Estimated by a model fitted to DFT

formula; system; theory; remark; result
monoclinic hafnium dioxide; Zr_Hf–Mn_Hf pair; surrogate HSE06 hybrid DFT; shallow levels aren't counted; transition level above valence band (-1/-2) 2.81 eV
elemental silicon (Si); Liᵢ–Cᵢ pair; ML-estimated HSE06 hybrid DFT; shallow levels aren't counted; transition level above valence band (+1/0) 0.52 eV